At the ML-DFT-r2SCAN level, a largely disordered Ta$_{3}$Pt/a-HfSiO$_{4}$ stack, interfacial oxygen 7 nm⁻² (remark: a learned potential made the glass; this method failed a lab check) shows an effective workfunction Φ$_{eff}$ of 4.50 eV.

At the ML-DFT-r2SCAN level, ZrVSi on Si(110), with segregated Ag shows an interfacial energy γ of 0.84 J/m².

According to ML-DFT-r2SCAN, La$_{3}$Y$_{3}$Be$_{2}$Te$_{3}$Pt$_{2}$O$_{12}$ (#4) has a low-frequency dielectric constant of 20.1.

According to ML-r2SCAN with HSE06 band edges, the InGaAs$_{2}$ (001)–chromium monoboride interface (remark: this method failed a lab check) has a Schottky barrier to the conduction band of -0.08 eV.

According to ML-r2SCAN+rVV10 with HSE06 band edges, the cobalt disilicide (110)/tin disulfide (0001) interface (remark: this method failed a lab check) has a Schottky barrier to the conduction band of 0.56 eV.

According to ML-DFT-r2SCAN, the (001) surface of Cs3Ho(PO4)2 (P21/m) (from the bulk band edges) (remark: 4f levels left out) has an ionization potential (IP) of 4.37 eV.

According to ML-HSE06 + spin-orbit coupling, GaAs$_{1-x}$Sb$_{x}$ (x = 0.1875)/indium arsenide on a (001) InP substrate (remark: this method failed a lab check) has a CBO (InAs relative to GaAs$_{0.8125}$Sb$_{0.1875}$) of -0.40 eV.

At the ML-r2SCAN+rVV10 level, CuTcSe4 (Cm) shows an estimated electronic band gap of 0.04 eV.